Surrogate-model predictions

ML-estimated r²SCAN+rVV10 predicts that the Al (100) (Fm3̄m)/SrTa₄O₁₁ (101̄2) (P6₃22) interface (remark: this method failed a lab check: work of separation) has a work of separation of 1.36 J/m².
ML-estimated r²SCAN+rVV10 predicts that the Cr₃Si (100) (Pm3̄n)/V (100) (Im3̄m) interface has a work of separation of 4.75 J/m².
ML-estimated r²SCAN+rVV10 predicts that the AlGa₃N₄ (010) (Cm) [wurtzite (11-20)]/ZnAl₂O₄ (111) (Fd3̄m) interface has a work of separation of 2.32 J/m².
ML-estimated r²SCAN+rVV10 predicts that P63/mmc Zr2InN(10-10) on I41md NbP(103) has a work of separation of 2.4 J/m².